CoPO4 (I-4) / ML-r2SCAN, with HSE06's ε∞ / total (electronic + ionic) dielectric constant 6.41
palladium silicide/gallium nitride (101̄0) interface / ML-r2SCAN with HSE06 band edges (remark: this method failed a lab check) / n-SBH 1.05 eV
Nd₂Mn₂O₇ (Fd3̄m) / ML-r2SCAN, quasi-harmonic to first order / r²SCAN orientation-averaged coefficient of linear thermal expansion at 300 K 8.4 ×10⁻⁶ K⁻¹
BaPdS₂(010) [Cmcm]/Bi₄Te₃(101̄4) [R3̄m] heterojunction / ML-r2SCAN+rVV10 with HSE06 band edges / valence band offset ΔEv (positive if lower in the substrate) -0.99 eV
GeAlPO₅ (Pna2₁) / ML-r2SCAN+rVV10 / estimated energy gap 4.53 eV
Al₀.₅₆₂₅Ga₀.₄₃₇₅As/magnesium selenide heterojunction grown on InP(001) / ML-HSE06 + SOC (remark: this method failed a lab check) / valence band offset ΔEv (positive if lower in the second layer) 1.80 eV
double-layer CdI₂O₆ / ML-r2SCAN+rVV10 (remark: this method failed a lab check) / interfacial work of separation 0.789 J/m2
NiGa₂O₄ (Imma), (110) slab / ML-DFT-r2SCAN / surface energy per unit area 1.58 J/m2